* BaYZn6Sn24 (space group Cmcm): ML-r2SCAN meta-GGA minimum plasma frequency 2.30 eV